Ca2FeO3Br (space group P4/nmm, tetragonal) by ML-r2SCAN+rVV10 shifted to the HSE06 gap -> refractive index along the c axis at 589 nm 2.0
Ca2InPN4 (space group Pmn21, orthorhombic) by ML-r2SCAN shifted to the HSE06 gap -> refractive index along the c axis at 589 nm 2.3
potassium hafnium fluoride (KHfF5) (space group Immm, orthorhombic) by ML-r2SCAN shifted to the HSE06 gap -> refractive index along the c axis at 589 nm 1.4
RbNaCe2S4 (space group P212121) by ML-r2SCAN+rVV10 shifted to the HSE06 gap -> refractive index along the c axis at 589 nm 2.1
cesium yttrium manganese selenide (CsYMnSe3) (space group P-1, triclinic) by ML-r2SCAN+rVV10 shifted to the HSE06 gap -> refractive index along the c axis at 589 nm 2.4
calcium ruthenium nitride (Ca6RuN5) (space group Cmcm, orthorhombic) by ML-r2SCAN shifted to the HSE06 gap -> refractive index along the c axis at 589 nm 2.5
Cs2U3As2WO15 (space group R-3m, rhombohedral) by ML-r2SCAN+U shifted to the HSE06 gap -> refractive index along the c axis at 589 nm 2.0
cesium ruthenium fluoride (Cs2RuF6) (space group P42/mnm, tetragonal) by ML-r2SCAN shifted to the HSE06 gap -> refractive index along the c axis at 589 nm 1.6
potassium sodium tungsten oxide (K3NaW2O8) (space group C2, monoclinic) by ML-r2SCAN shifted to the HSE06 gap -> refractive index along the c axis at 589 nm 1.7
Ca2GeO4 (space group Cmc21, orthorhombic) by ML-r2SCAN shifted to the HSE06 gap -> refractive index along the c axis at 589 nm 1.9
Cu(NH3)2Br2 (space group Cmcm) by ML-r2SCAN+rVV10 shifted to the HSE06 gap -> refractive index along the c axis at 589 nm 2.0
Ga2AsTe4 (space group P4/nnc, tetragonal) by ML-r2SCAN+rVV10 shifted to the HSE06 gap -> refractive index along the c axis at 589 nm 4.3
Ca3SiS5 (space group I4/mcm, tetragonal) by ML-r2SCAN+rVV10 shifted to the HSE06 gap -> refractive index along the c axis at 589 nm 2.4
ZnSe2TiN6 (space group R3) by ML-r2SCAN+U shifted to the HSE06 gap -> refractive index along the c axis at 589 nm 2.7
Cs3FrBe2H8 (space group P-3m1) by ML-r2SCAN shifted to the HSE06 gap -> refractive index along the c axis at 589 nm 1.7
cadmium nitride (CdN2) (space group P41212, tetragonal) by ML-r2SCAN+rVV10 shifted to the HSE06 gap -> refractive index along the c axis at 589 nm 2.4
silver palladium aluminum fluoride (Ag2PdAlF6) (space group P-1, triclinic) by ML-r2SCAN shifted to the HSE06 gap -> refractive index along the c axis at 589 nm 1.9
Li6Sc3V2CuTe2O12 (space group Pm, monoclinic) by ML-r2SCAN shifted to the HSE06 gap -> refractive index along the c axis at 589 nm 2.3
TlWVCl6 (space group P-31c) by ML-r2SCAN+U+rVV10 shifted to the HSE06 gap -> refractive index along the c axis at 589 nm 2.0
copper zinc oxide (CuZn2O3) (space group Immm, orthorhombic) by ML-r2SCAN shifted to the HSE06 gap -> refractive index along the c axis at 589 nm 2.3
K4TaCu3Ag2Te2Se3 (space group I4mm) by ML-r2SCAN+rVV10 shifted to the HSE06 gap -> refractive index along the c axis at 589 nm 3.0
cobalt gallium indium selenide (Co2GaInSe4) (space group Cm, monoclinic) by ML-r2SCAN shifted to the HSE06 gap -> refractive index along the c axis at 589 nm 3.5
Ba(AsF6)Cl (space group R3m) by ML-r2SCAN shifted to the HSE06 gap -> refractive index along the c axis at 589 nm 1.5
AgAl3As2Se2 (space group P-4m2, tetragonal) by ML-r2SCAN shifted to the HSE06 gap -> refractive index along the c axis at 589 nm 2.9